Calculated results with some random noise added

When substitutional S on the C sublattice beside substitutional Ge on the Si sublattice in 4H-SiC (P63mc) is calculated with approximate HSE06, the binding energy (positive if they attract) (Ge_Si(0) + S_C(+1) → Ge_Si–S_C(+1)) is -0.24 eV.

We ran approximate HSE06 on As on N's site next to In on Ga's site in wurtzite GaN and found that its binding energy at E_F = mid-gap is -0.2 eV.

We ran approximate HSE06 on a complex of a Li interstitial and an O atom at an interstitial site in diamond cubic Si (Fd-3m) and found that its binding energy (positive if they attract) (Fermi level at the conduction band's bottom) is 0.67 eV.

When Ga on Al's site next to Si on Al's site in alpha-Al2O3 is calculated with approximate HSE06, the binding energy in the neutral charge state is 0.22 eV.

When Sn on Ga's site next to a vacancy of As in zinc-blende GaAs (F-43m) is calculated with approximate HSE06 (remark: Sn_Ga–v_As can rearrange into a lower defect; v_As can rearrange into a lower defect), the pair binding energy at total charge +2 is 0.8 eV.

When the C_O-W_Hf pair in Hf0.5Zr0.5O2 in hafnia's polar orthorhombic form, with Hf and Zr in alternate (001) planes is calculated with approximate HSE06, the fixed-charge binding energy for C_O(-2) + W_Hf(+2) → C_O–W_Hf(0) is 3.64 eV.

When a nearest-neighbor pair of yttrium on the zirconium site and an yttrium atom occupying a zirconium site in monoclinic ZrO2 is calculated with approximate HSE06, the pair binding energy (Y_Zr(0) + Y_Zr(0) → Y_Zr–Y_Zr(0)) is 0.75 eV.

We ran approximate HSE06 on a C_P substitution next to a Cd_In substitution in zinc-blende InP (F-43m) (remark: C_P–Cd_In(+2) can rearrange into a lower defect; the host may rearrange around C_P–Cd_In(+2); C_P–Cd_In can rearrange into a lower defect) and found that its fixed-charge binding energy for C_P(-1) + Cd_In(-1) + 4 h⁺ → C_P–Cd_In(+2) is 0.08 eV.

When silicon in place of one hafnium atom beside carbon in place of one oxygen atom in monoclinic HfO2 is calculated with approximate HSE06, the equilibrium binding energy at mid-gap is 3.41 eV.

We ran approximate HSE06 on In on Ga's site next to a vacancy of Ga in β-Ga2O3 (C2/m) (remark: In_Ga–v_Ga(-3) may not be converged; In_Ga–v_Ga can rearrange into a lower defect; v_Ga can rearrange into a lower defect) and found that its binding energy associated with In_Ga(0) + v_Ga(-3) → In_Ga–v_Ga(-3) is -0.22 eV.

We ran approximate HSE06 on the S_C-Si_C pair in diamond and found that its binding energy (positive if they attract) (between neutral defects) is -0.65 eV.

We ran approximate HSE06 on the 1NN complex of H at an interstitial site with the O-on-N substitution in bulk hexagonal BN (remark: O_N–H_i(+2) is lower with its parts further apart) and found that its binding energy (positive if they attract) (O_N(+1) + H_i(+1) → O_N–H_i(+2)) is -3.09 eV.